Estimates, from a fitted model

# ML-estimated energy gap [electron-volts]; ML-estimated average volume per atom [Å^3]; ML-estimated compression modulus [gigapascals]; ML-estimated total thermal conductivity [W/(cm K)]
Cs3GdBr6: 4.76 43 13.9 0.0059
InSb0.9P0.1: 0.20 33 49.8 0.050
Bi2Te0.23Se2.77: 0.36 29 41.0 0.009
SmVSb2NiO8: 1.95 13.3 84 0.015
Ca2TiPtO6 (C2/m): 1.93 11.2 174 0.035
In0.57Ga0.43N: 1.69 13.5 154 0.33
Cs1.8Rb0.2LiYF6: 10.15 17.9 33.2 0.010
GaGeS (P4/nmm): 1.68 22 37.2 0.11
Pb0.92Ag0.08Se: 0.34 28 49.6 0.0071
Sc3GaS6: 2.21 21 82 0.024
Bi0.42Dy0.58VO4: 2.69 13.8 120 0.024
KMnC5O5: 3.31 13.7 45.8 0.029
Tl2Sn(BaO3)2 (P-3): 2.06 16.9 88 0.014
Na2As2PdSe6: 1.46 25 22.0 0.009
CsCl0.9Br0.1 (Fm-3m): 7.81 39 16.2 0.0076
EuZnSn3GeSe10: 1.61 28 32.5 0.0070
LiTiAg3Te4 (P-43m): 1.36 28 28.0 0.009
CdGd2Se4 (Fd-3m): 1.90 28 61 0.018
InSb0.99N0.01: 0.13 34 47.5 0.09
Cs2AgBi0.58Sb0.42Br6: 2.15 36 23.1 0.0033
Sr2AlAsS5: 2.76 24 43.5 0.010
LaN0.95Sb0.05: 1.14 19.0 114 0.030
Pr3ONSe2 (C2/m): 2.13 23 70 0.021
Ba3C3F2K2O9: 6.10 15.8 49.0 0.012